Neural-network predictions for materials that may not exist (not calculations)

LuBeAlO₄ (Pnma, orthorhombic), evaluated at temperature T = 300 K by ML-r²SCAN -> isotope-pure lattice thermal conductivity (LTC) 10.0 W/m-K
Ga₂AlV₃O₁₂ (C2/m, monoclinic), evaluated at temperature T = 300 K by ML-r2SCAN+U -> isotope-pure lattice thermal conductivity (LTC) 4.9 W/m-K
Ba₃Al₃N₅ (P-1, triclinic) by ML-r²SCAN -> average lattice thermal conductivity κ_L at 300 K without isotope scattering (Boltzmann transport equation, r2SCAN) 3.7 W/m-K
PtP₂ (platinum diphosphide) (Pa-3, cubic), evaluated at temperature T = 300 K by ML-r²SCAN -> isotope-pure lattice thermal conductivity (LTC) 73 W/m-K
Li₁₂ZnCu₆Sb₄P₄ (P3₂, trigonal), evaluated at temperature T = 300 K by ML-r²SCAN -> isotope-pure lattice thermal conductivity (LTC) 1.39 W/m-K
LiCdInS₃ (I-4m2, tetragonal) by ML-r2SCAN+rVV10 -> average lattice thermal conductivity κ_L at 300 K without isotope scattering (Boltzmann transport equation, r2SCAN) 7.3 W/m-K
Ag2In2SeTe3 (C2) by ML-r²SCAN -> average lattice thermal conductivity κ_L at 300 K without isotope scattering (Boltzmann transport equation, r2SCAN) 1.26 W/m-K
Gd₄Hf₂MgNiSe₆O₆ (P2₁2₁2₁, orthorhombic), temperature: 300 by ML-r²SCAN -> average lattice thermal conductivity κ_L at 300 K without isotope scattering (Boltzmann transport equation, r2SCAN) 2.09 W/m-K
Li₄Si₂Te₅S (P-1, triclinic) by ML-r2SCAN+rVV10 -> average lattice thermal conductivity κ_L at 300 K without isotope scattering (Boltzmann transport equation, r2SCAN) 1.04 W/m-K
TlSiHgSe₃ (I4/mmm, tetragonal), evaluated at temperature T = 300 K by ML-r²SCAN -> isotope-pure lattice thermal conductivity (LTC) 0.39 W/m-K
BaCa₂BiAs (P4mm, tetragonal) by ML-r2SCAN+rVV10 -> average lattice thermal conductivity κ_L at 300 K without isotope scattering (Boltzmann transport equation, r2SCAN) 1.92 W/m-K
Mg₂Zn₃Cd₃Sn₂Te₁₀ (P-1, triclinic) by ML-r²SCAN -> average lattice thermal conductivity κ_L at 300 K without isotope scattering (Boltzmann transport equation, r2SCAN) 1.08 W/m-K
Cu₂P₂Pt₂O₉ (P4₂/mmc, tetragonal), temperature: 300 by ML-r²SCAN -> average lattice thermal conductivity κ_L at 300 K without isotope scattering (Boltzmann transport equation, r2SCAN) 7.5 W/m-K
Ba₈CaSb₆ (R-3, rhombohedral), evaluated at temperature T = 300 K by ML-r2SCAN+rVV10 -> isotope-pure lattice thermal conductivity (LTC) 0.77 W/m-K
In7AlSb8 (F-43m), at 300 K by ML-r2SCAN+rVV10 -> isotope-pure lattice thermal conductivity (LTC) 11.4 W/m-K
GaCrS₃ (C2/c, monoclinic), evaluated at temperature T = 300 K by ML-r²SCAN -> isotope-pure lattice thermal conductivity (LTC) 12.7 W/m-K
PuMgTe₂ (P2₁/m, monoclinic) by ML-r2SCAN+rVV10 -> average lattice thermal conductivity κ_L at 300 K without isotope scattering (Boltzmann transport equation, r2SCAN) 1.91 W/m-K
Sr₂SeBr₂ (P-3m1, trigonal), evaluated at temperature T = 300 K by ML-r2SCAN+rVV10 -> isotope-pure lattice thermal conductivity (LTC) 2.59 W/m-K
Zn₂GeAs₄ (Pnma, orthorhombic), evaluated at temperature T = 300 K by ML-r²SCAN -> isotope-pure lattice thermal conductivity (LTC) 5.9 W/m-K
Mn₃Cd₂Hg₂Te₄S₃ (C2, monoclinic), temperature: 300 by ML-r2SCAN+rVV10 -> average lattice thermal conductivity κ_L at 300 K without isotope scattering (Boltzmann transport equation, r2SCAN) 0.82 W/m-K
K2TiSe3 (Cmc21) by ML-r2SCAN+rVV10 -> average lattice thermal conductivity κ_L at 300 K without isotope scattering (Boltzmann transport equation, r2SCAN) 0.65 W/m-K
Na₃Y₂Sc₄V₃O₁₈ (P2₁, monoclinic), temperature: 300 by ML-r²SCAN -> average lattice thermal conductivity κ_L at 300 K without isotope scattering (Boltzmann transport equation, r2SCAN) 1.67 W/m-K
Zn2GeSiN4 (Pmn21), temperature: 300 by ML-r²SCAN -> average lattice thermal conductivity κ_L at 300 K without isotope scattering (Boltzmann transport equation, r2SCAN) 62 W/m-K
C₄H₄BrKN₂O₃ (P2₁/c, monoclinic), evaluated at temperature T = 300 K by ML-r²SCAN -> isotope-pure lattice thermal conductivity (LTC) 0.89 W/m-K